Surrogate-model predictions

ML-predicted HSE06 predicts that the Ga_Ti-Te_O complex in rutile TiO2 has an energy gain upon Ga_Ti(-1) + Te_O(+4) → Ga_Ti–Te_O(+3) of 0.9 eV.
estimated HSE06 predicts that the O_i defect in the first coordination shell of an extra Mn atom between lattice sites in monoclinic ZrO2 has an equilibrium binding energy at mid-gap of 1.38 eV.